Estimated by a model fitted to DFT

monoclinic HfO<sub>2</sub> in P2<sub>1</sub>/c, vacancy-assisted diffusion of substitutional Te on O sites, 2+ charge state | ML-predicted HSE06 | migration barrier: 3.02 eV